formula  method  remark  ideal work of separation [J m-2]
Ti(0001)/TiN(100) stack  ML-r2SCAN+rVV10  this method failed a lab check  3.5
Au(111)/tetragonal BaTiO₃(210) stack  ML-r2SCAN+rVV10  this method failed a lab check  0.9
NiGe(001)/BaPd(010) stack  ML-r2SCAN+rVV10  this method failed a lab check  1.6
NbGa₃(112)/HfMo₂(100) stack  ML-r2SCAN+rVV10  this method failed a lab check  4.1
Fd-3m LaMg2(110) on P63/mmc Ru(10-10)  ML-r2SCAN+rVV10  this method failed a lab check  3.6
SrCl₂(110)/Na₂O(110) stack  ML-r2SCAN+rVV10  this method failed a lab check  0.9
LaN(100)/BiInO₃(110) stack, fit 3  ML-r2SCAN+rVV10  this method failed a lab check  1.2
HoS(100)/PrScO₃(101) stack, fit 3  ML-r2SCAN+rVV10  this method failed a lab check  1.5
Ba₂In₂O₅(100)/TiN(100) stack  ML-r2SCAN+rVV10  this method failed a lab check  2.0
YB₆(111)/PtTe(0001) stack  ML-r2SCAN+rVV10  this method failed a lab check  0.7
Bi₂SiO₅(100)/SiO₂(100) (P4₁2₁2) stack  ML-r2SCAN+rVV10  this method failed a lab check  3.0
CaS(100)/HgPo(100) stack  ML-r2SCAN+rVV10  this method failed a lab check  0.5
hexagonal C(0001)/Na₂HgO₂(001) stack, fit 2  ML-r2SCAN+rVV10  this method failed a lab check  0.3
SrWO₄(001)/Mg₂Si(111) stack  ML-r2SCAN+rVV10  this method failed a lab check  0.7
Li₂O(111)/Cu₂CdSnTe₄(001) stack  ML-r2SCAN+rVV10  this method failed a lab check  0.4
InSbS₃(001)/MgI₂(0001) stack  ML-r2SCAN+rVV10  this method failed a lab check  0.2